| Crystal | Functional | Remark | Density [g cm⁻³] |
|---|---|---|---|
| non-crystalline CaScLa (atomic ratio Ca:Sc:La = 66:31:3) | ML-DFT-r2SCAN | a learned potential made the glass | 2.07 |
| GeTeSe glass (atomic ratio Ge:Te:Se = 16:42:42) | ML-r2SCAN+rVV10 | a learned potential made the glass | 4.90 |
| Mg25.2Al19.8O55 glass | ML-r2SCAN+rVV10 | a learned potential made the glass | 3.01 |
| GeTeS glass (atomic ratio Ge:Te:S = 45:23:32) | ML-r2SCAN+rVV10 | a learned potential made the glass | 4.39 |
| Hf26.3Si3.6Ta3O67.2 glass | ML-r2SCAN+rVV10 | a learned potential made the glass | 8.55 |
| B18.2Si15.3Ti2.9O63.6 glass | ML-r2SCAN+rVV10 | a learned potential made the glass | 2.13 |
| Zn33.6Hf5.2W4.3O56.9 glass | ML-r2SCAN+rVV10 | a learned potential made the glass | 6.50 |
| Hf18.7Te9.7Bi4.8Ba1.4O65.4 glass | ML-r2SCAN+rVV10 | a learned potential made the glass | 7.63 |
| Si–Al–O–N glass (30.1 at.% Si, 12.3 at.% Al, 15.6 at.% O and 42.1 at.% N) | ML-r2SCAN+rVV10 | a learned potential made the glass | 2.99 |
| Si–La–O–N glass (38 at.% Si, 3.3 at.% La, 14.1 at.% O and 44.6 at.% N) | ML-r2SCAN+rVV10 | a learned potential made the glass | 3.32 |
| SnGeSbTe glass (atomic ratio Sn:Ge:Sb:Te = 27:23:19:31) | ML-r2SCAN+rVV10 | a learned potential made the glass | 5.88 |
| amorphous W46Sb18Te36 | ML-r2SCAN+rVV10 | a learned potential made the glass | 9.94 |
| Hf15.8Ta9.6Al7.6O67 glass | ML-r2SCAN+rVV10 | a learned potential made the glass | 7.88 |
| Si19.9P7B6.3O66.8 glass | ML-r2SCAN+rVV10 | a learned potential made the glass | 2.23 |
| GeAsSe glass (atomic ratio Ge:As:Se = 13:20:67) | ML-r2SCAN+rVV10 | a learned potential made the glass | 4.25 |
| Zn23Hf12.3Si5.7O59 glass | ML-r2SCAN+rVV10 | a learned potential made the glass | 6.49 |